Estimates, from a fitted model

# ML-estimated fundamental gap [electron volts]
VAgSe₂: 0.45
ErGa3O5.94S0.06: 4.71
RbLuP₄O₁₂: 7.53
Na₂CdSn₂O₆: 3.36
SrCu2As2O8: 2.62
Pb0.9Ge0.1S: 0.84
GaSb₀.₀₃As₀.₉₇: 1.29
CsLa₂Cd₁₀As₉: 0.49
Cu₀.₅Ge₀.₉₂Sn₀.₀₈Pb₁.₇₅S₄: 1.52
SnI2O6 (space group Cc): 3.65
Cu₀.₅GePb₁.₇Cd₀.₀₅S₄: 1.58
Bi₀.₄₆Sb₁.₅₄Se₂.₅₉S₀.₄₁: 0.97
Nd3Eu9MoBr6O18: 2.39
Ag₂GeSe₀.₉O₂.₁: 1.65
GeIr₂S₅: 1.61
Ga₄SiC₄: 2.01